{"formula": "K₅PS₄Cl₂", "sg": "Amm2", "xc": "ML-r2SCAN+rVV10", "CBM effective mass [m0]": 1.1}
{"formula": "EuScS₃", "sg": "Pnma", "xc": "ML-r²SCAN", "formation energy from the elements [eV per atom]": -2.1}
{"formula": "tetragonal GeO₂(100) on a trigonal Si₃N₄(101̄0) substrate", "xc": "ML-r2SCAN+rVV10 with HSE06 band edges", "VBO (GeO₂ relative to Si₃N₄) [eV]": -2.1}
{"formula": "AlInP₂(100) [zincblende (110)] on a trigonal Pr₂O₃(0001) substrate", "xc": "ML-r2SCAN+rVV10 with HSE06 band edges", "remark": "4f levels left out", "VBO (AlInP₂ relative to Pr₂O₃) [eV]": 2.4}
{"formula": "Sr₅Zr₃Sn₂O₁₅", "sg": "P2₁/c", "xc": "ML-PBE0", "remark": "without LO-TO splitting", "top zone-centre optical mode [cm-1]": 807}
{"formula": "Hf₃Si₂/Ge(111) metal-semiconductor junction", "xc": "ML-r²SCAN", "interfacial energy σ [J m-2]": 0.8}
{"formula": "strontium arsenate", "sg": "R3̄m", "case": "nitrogen substituting for oxygen, in the growth environment that most promotes this defect", "xc": "ML-r2SCAN with HSE06 band edges", "remark": "further charges may be stable", "formation energy with the Fermi level at midgap [eV]": 2.9}
{"formula": "Hf2ZrSn3", "sg": "Pnma", "case": "(101) surface", "xc": "ML-r²SCAN", "surface energy γ [J m-2]": 1.1}
{"formula": "Hf2Se3SO16", "sg": "Pnma", "xc": "ML-r²SCAN", "ion-clamped dielectric constant": 3.0}
{"formula": "CoIr₃", "sg": "P6̄m2", "case": "iridium vacancy (V_Ir) diffusion, path: the easiest", "xc": "ML-r2SCAN on a learned potential's paths", "E_mig [eV]": 2.1}
{"formula": "Ba₂Ge₆O₁₃", "sg": "C2/m", "case": "neutral missing barium atom, Ba-rich chemical potentials", "xc": "ML-r2SCAN+U", "E_form [eV]": 9.5}
{"formula": "Mg4GeN4", "sg": "P21/c", "case": "(001) surface", "xc": "ML-r²SCAN", "E_vac − E_VBM [eV]": 4.0}
{"formula": "Ba₆Ca₅", "sg": "Immm", "xc": "ML-r²SCAN", "formation energy from the elements [eV per atom]": 0.0}
{"formula": "Sr₂Ti₄O₉Cl₂", "sg": "C2/m", "xc": "ML-r²SCAN", "CBM effective mass [m0]": 3}
{"formula": "Ti₂Pd₉Sn", "sg": "P4/mmm", "xc": "ML-r²SCAN", "plasma energy ħω_p [eV]": 2.2}
{"formula": "ordered Mg₀.₁₂₅Cd₀.₈₇₅Te", "sg": "F4̄3m", "case": "manganese substituting for cadmium", "xc": "ML-r2SCAN+rVV10 with HSE06 band edges", "remark": "further charges may be stable", "trap level E_t − E_v (0/+1) [eV]": 0.0}